Estimates, from a fitted model

Inset: Sn0.4Ge0.6S2; ML-estimated χ = 5.56 electron volts.